{"compound": "amorphous Al45Si36Ti19 oxynitride with 50% N", "method": "ML-r2SCAN+rVV10", "remark": "a learned potential made the glass", "formation energy [eV/atom]": -2.16}